Within ML-r²SCAN with HSE06 band edges, a Hf3Rh5 contact on InAlAs2(110) (remark: this method failed a lab check) is found to have an n-type Schottky barrier of 0.49 eV.
a lanthanum monosilicide contact on β-Ga2O3(-201) was studied in ML-r²SCAN with HSE06 band edges (remark: this method failed a lab check), where its n-type Schottky barrier equals -0.29 eV.
a Zr3Si2 contact on O-terminated diamond(001) was studied in ML-r²SCAN with HSE06 band edges (remark: this method failed a lab check), where its n-type Schottky barrier equals 3.18 eV.
a Ti3Pd5 contact on 3C-SiC(001) was studied in ML-r²SCAN with HSE06 band edges (remark: this method failed a lab check), where its n-type Schottky barrier equals 0.52 eV.
Within ML-r²SCAN with HSE06 band edges, a dinickel silicide contact on AlGaN2(000-1) (remark: this method failed a lab check) is found to have an n-type Schottky barrier of 1.82 eV.
Pt3Te4 on 6H-SiC(000-1) was studied in ML-r²SCAN with HSE06 band edges (remark: this method failed a lab check), where its n-type Schottky barrier equals 1.30 eV.
a ditungsten boride contact on germanium(001) was studied in ML-r²SCAN with HSE06 band edges (remark: this method failed a lab check), where its n-type Schottky barrier equals 0.56 eV.
a pentatungsten trisilicide contact on silicon(001), with Pt segregated at the interface was studied in ML-r²SCAN with HSE06 band edges (remark: this method failed a lab check), where its n-type Schottky barrier equals 0.71 eV.
Within ML-r²SCAN with HSE06 band edges, a CrCo2Ga contact on indium phosphide (001) (remark: this method failed a lab check) is found to have an n-type Schottky barrier of 0.29 eV.
Within ML-r²SCAN with HSE06 band edges, a molybdenum monoboride contact on aluminum nitride (0001) (remark: this method failed a lab check) is found to have an n-type Schottky barrier of 2.79 eV.
a niobium dihydride contact on AlGaN2(10-10) was studied in ML-r²SCAN with HSE06 band edges (remark: this method failed a lab check), where its n-type Schottky barrier equals 1.69 eV.
a Ta5B6 contact on InGaP2(001) was studied in ML-r²SCAN with HSE06 band edges (remark: this method failed a lab check), where its n-type Schottky barrier equals 0.86 eV.
Within ML-r²SCAN with HSE06 band edges, a MgCu2 contact on silicon(110) (remark: this method failed a lab check) is found to have an n-type Schottky barrier of 0.52 eV.
a nickel monosilicide contact on SiGe(001) was studied in ML-r²SCAN with HSE06 band edges (remark: this method failed a lab check), where its n-type Schottky barrier equals 0.73 eV.
TiPt3 on AlGaAs2(001) was studied in ML-r²SCAN with HSE06 band edges (remark: this method failed a lab check), where its n-type Schottky barrier equals 0.93 eV.
an ErPt3 contact on silicon(001) was studied in ML-r²SCAN with HSE06 band edges (remark: this method failed a lab check; 4f levels left out), where its n-type Schottky barrier equals 0.58 eV.
MgY on GaAs(001) was studied in ML-r²SCAN with HSE06 band edges (remark: this method failed a lab check), where its n-type Schottky barrier equals 0.28 eV.
Within ML-r²SCAN with HSE06 band edges, a PtSn4 contact on aluminum nitride (10-10) (remark: this method failed a lab check) is found to have an n-type Schottky barrier of 2.69 eV.
Within ML-r²SCAN with HSE06 band edges, a TiRu contact on 6H-SiC(000-1) (remark: this method failed a lab check) is found to have an n-type Schottky barrier of 1.49 eV.
a PdPb2 contact on c-BN(001) was studied in ML-r²SCAN with HSE06 band edges (remark: this method failed a lab check), where its n-type Schottky barrier equals 3.02 eV.
a Nb2Se contact on N-terminated diamond(110) was studied in ML-r²SCAN with HSE06 band edges (remark: this method failed a lab check), where its n-type Schottky barrier equals 2.50 eV.
Within ML-r²SCAN with HSE06 band edges, ZrNi3 on BP(001) (remark: this method failed a lab check) is found to have an n-type Schottky barrier of 1.15 eV.
Within ML-r²SCAN with HSE06 band edges, Ti5Si3 on β-Ga2O3(001) (remark: this method failed a lab check) is found to have an n-type Schottky barrier of -0.03 eV.
Within ML-r²SCAN with HSE06 band edges, a VPt contact on InGaAs2(001) (remark: this method failed a lab check) is found to have an n-type Schottky barrier of 0.02 eV.
CaMg2 on 3C-SiC(001) was studied in ML-r²SCAN with HSE06 band edges (remark: this method failed a lab check), where its n-type Schottky barrier equals 0.45 eV.
an yttrium monoselenide contact on aluminum nitride (0001) was studied in ML-r²SCAN with HSE06 band edges (remark: this method failed a lab check), where its n-type Schottky barrier equals 1.18 eV.
Within ML-r²SCAN with HSE06 band edges, HfNi2Si2 on AlGaAs2(001) (remark: this method failed a lab check) is found to have an n-type Schottky barrier of 0.99 eV.
a Ti2Ga3 contact on β-Ga2O3(010) was studied in ML-r²SCAN with HSE06 band edges (remark: this method failed a lab check), where its n-type Schottky barrier equals 0.16 eV.
TiAl2 on diamond(111) was studied in ML-r²SCAN with HSE06 band edges (remark: this method failed a lab check), where its n-type Schottky barrier equals 4.07 eV.
Within ML-r²SCAN with HSE06 band edges, a Ti2Ga3 contact on 3C-SiC(001) (remark: this method failed a lab check) is found to have an n-type Schottky barrier of 0.36 eV.
a HfZn2 contact on germanium(001) was studied in ML-r²SCAN with HSE06 band edges (remark: this method failed a lab check), where its n-type Schottky barrier equals 0.44 eV.
Within ML-r²SCAN with HSE06 band edges, a V2Ga5 contact on silicon(110), with Sb segregated at the interface (remark: this method failed a lab check) is found to have an n-type Schottky barrier of 0.39 eV.